Machine-learning estimates, not calculations

With estimated r²SCAN+rVV10, we obtain for cubic Cr3Si (100) with a cubic NbC (100) overlayer a work of interfacial separation of 3.78 J/m2.
With estimated r²SCAN+rVV10, we obtain for rhombohedral Al2O3 (0001) with a cubic LaMg3 (111) overlayer (remark: this method failed a lab check: work of separation) a work of interfacial separation of 2.09 J/m2.
With estimated r²SCAN+rVV10, we obtain for cubic Mg2Si (110) with a cubic Si (110) overlayer a work of interfacial separation of 1.98 J/m2.
With estimated r²SCAN+rVV10, we obtain for trigonal Nd2O2S (0001) with a rhombohedral GaGeTe (0001) overlayer a work of interfacial separation of 0.41 J/m2.